Surrogate-model predictions for real and hypothetical materials (not calculations).

ML-DD-RSH-CAM run on KErO2 in C2/c, interstitial K (remark: further charges may be stable; 4f levels left out) finished: (0/+) level relative to the valence band maximum = 7.1 eV
ML-r2SCAN+rVV10 run on In(101)/Li-ended LiAlO2(101) (remark: this method failed a lab check) finished: ideal work of separation (W_sep) = 0.5 J m⁻²
ML-r²SCAN run on Ni2ZrGe in Fm-3m, (110) surface plane finished: r2SCAN-calculated hydrogen adsorption energy ΔE_H = -0.9 eV
an ML model of a dielectric-dependent hybrid with spin–orbit coupling run on LaxBi1−xGaO3 (x = 0.5)/KTaO3 heterojunction on a (001) BaHf0.5Ge0.5O3 substrate (remark: this method failed a lab check) finished: conduction-band offset (KTaO3 minus La0.5Bi0.5GaO3) = -0.9 eV
ML-r2SCAN, quasi-harmonic to first order run on Sc22In18Co9CuOs in P4/nmm finished: α_V/3 at 300 K (r2SCAN) = 12 ppm/°C
ML-r²SCAN run on YMgAl2BiSb in Cm finished: predicted bandgap = 0.0 eV
ML-r2SCAN+U+rVV10 run on InCrGeCl6 in P312 finished: effective hole mass = 1.3 m0
ML-r²SCAN run on Au5ZnBi in P4/mmm finished: plasma frequency = 6.6 eV
ML-r2SCAN+rVV10 run on Ni6GeS2 in I4mm finished: compression modulus = 163 GPa
ML-r²SCAN run on La4MgY in F-43m finished: formation energy from the elements = 0.0 eV atom⁻¹
ML-r²SCAN run on Ca6Fe5Pt6 in P-3m1 finished: formation energy from the elements = -0.6 eV atom⁻¹
ML-r²SCAN run on Ca3Ni2Ti3 in Cmcm finished: predicted bandgap = 0.0 eV
ML-HSE06 with spin–orbit coupling run on InAs/In0.25Al0.75As0.875P0.125 heterojunction on a (001) InAs substrate (remark: this method failed a lab check) finished: conduction-band offset (In0.25Al0.75As0.875P0.125 minus InAs) = 0.9 eV
ML-r2SCAN+rVV10 run on amorphous Al59Hf23Si18 oxide (remark: a learned potential made the glass) finished: volumetric mass density = 4.7 g/cc
ML-r2SCAN+rVV10 with HSE06 band edges run on tetragonal TmOI(001) covered by orthorhombic BaPd(010) (remark: this method failed a lab check; 4f levels left out) finished: n-type Schottky barrier = 0.3 eV
ML-r2SCAN+rVV10 run on 50ZnO-19In2O3-31SnO2 glass (mol%) (remark: a learned potential made the glass) finished: per-atom formation energy = -1.7 eV atom⁻¹
ML-r2SCAN+rVV10 run on KVO3 in Pnn2 finished: shear modulus = 15 GPa
ML-RPBE run on Zn2SeO in P-4m2, (113) surface plane finished: ΔE_H (RPBE) = 0.6 eV
ML-r²SCAN run on Rb4AuI3 in Cmmm finished: CBM effective mass = 0.8 m0
ML-r²SCAN run on Ga3VRuCoO in I4_1md finished: predicted bandgap = 0.0 eV
ML-r²SCAN run on non-crystalline Pd66Zr25Sr9 (remark: a learned potential made the glass) finished: per-atom formation energy = -0.6 eV atom⁻¹
ML-r2SCAN+U run on CrTaO4 in P2/c finished: effective hole mass = 5 m0
ML-r2SCAN+rVV10 with HSE06 band edges run on Au(001)/LaPO4(001) finished: n-type Schottky barrier = 3.9 eV
ML-r2SCAN+rVV10 run on Cu(100)–monolayer ZrSe3 interface finished: W_ad (unrelaxed) = 1.6 J m⁻²
ML-HSE06 run on Ag2Ga2Te3Se in C2, Zn on Ga's site (remark: further charges may be stable) finished: (−/0) level relative to the valence band maximum = 0.0 eV
ML-HSE06 with spin–orbit coupling run on InP1−xSbx (x = 0.3125)/CdSe1−xTex (x = 0.125) heterojunction on a (001) InAs substrate (remark: this method failed a lab check) finished: valence-band offset (InP0.6875Sb0.3125 minus CdSe0.875Te0.125) = 0.7 eV
ML-r2SCAN, quasi-harmonic to first order run on Sc2BaCu in Fm-3m finished: α_V/3 at 300 K (r2SCAN) = 16 ppm/°C
ML-HSE06 with spin–orbit coupling run on HgxCd1−xTe (x = 0.3125)/CdxMg1−xTe (x = 0.3125) heterojunction on a (001) CdTe substrate (remark: this method failed a lab check) finished: conduction-band offset (Cd0.3125Mg0.6875Te minus Hg0.3125Cd0.6875Te) = 1.1 eV
ML-r2SCAN+rVV10 run on AgHg2ScTe4 in I-42m (remark: without LO-TO splitting) finished: highest phonon wavenumber at q = 0 (without LO–TO splitting) = 229 cm⁻¹
ML-r2SCAN+D3 run on Ge41Se59 glass (remark: a learned potential made the glass) finished: ΔE_form = -0.2 eV atom⁻¹
ML-r2SCAN+U run on KCoPt2O6 in P-31m finished: compression modulus = 68 GPa
an ML model of a dielectric-dependent hybrid with spin–orbit coupling run on BaZrxTi1−xO3 (x = 0.75)/AgNbO3 heterojunction on a (001) KTaO3 substrate (remark: this method failed a lab check) finished: conduction-band offset (AgNbO3 minus BaZr0.75Ti0.25O3) = -1.2 eV